Predictions of a model fitted to DFT for possibly hypothetical materials:

Sc2Ag2Te3Se (Cm) by ML-r²SCAN+rVV10 and r²SCAN → second-order elastic constant C11 84 GPa
orthorhombic Y7InS5 (Cmcm, No. 63) by ML-r2SCAN → worst-axis ρ0λ 39.0 ×10⁻¹⁶ Ω m²
Y2FeCoIr2Al2 (P-4m2) by ML-r2SCAN → B 129 GPa
monoclinic Sr17Mg14Te7PbSe7O18 (P2_1, No. 4) by ML-r2SCAN → reflectivity below the band gap 0.131